ML estimates for possibly hypothetical materials

Rh4Te3 in Pnnm; ML-r2SCAN+rVV10 and r2SCAN; hole polaron effective mass: 0.97 m0
Sc2Nb3In in P4/mmm; ML-r²SCAN; optical absorption per unit volume of a small spherical particle in water between 400 and 700 nm: 14.1 μm²/μm³
FeLiZnP2 in P3m1; ML-r2SCAN+rVV10; unsigned degree of spin polarisation at EF: 0.5 %
TlSmMo2O8 in Pbcn, neutral vacancy on the Sm sublattice, at the Sm-rich extreme; ML-r²SCAN; ΔEf without atomic relaxation: 17.0 eV